Neural-network predictions for possibly hypothetical materials:

At the ML-r2SCAN level, ordered Ba₄.₅Sr₁.₅AsO₃F₂ (C2/m, No. 12) shows an elastic constant (C13) of 34 GPa.